Surrogate-model predictions

Ga on C's site next to interstitial F in 4H-SiC (P63mc) was studied in ML-estimated HSE, where its association energy for neutral defects (positive means attraction) equals 2.29 eV. Interstitial vanadium adjacent to Si incorporated on the La sublattice in hexagonal La<sub>2</sub>O<sub>3</sub> (P-3m1) was studied in ML-estimated HSE, where its association energy for (Si<sub>La</sub>-vanadium<sub>i</sub>)<sup>••••</sup> from Si<sub>La</sub><sup>•</sup> + vanadium<sub>i</sub><sup>•••</sup> (positive means attraction) equals 0.89 eV.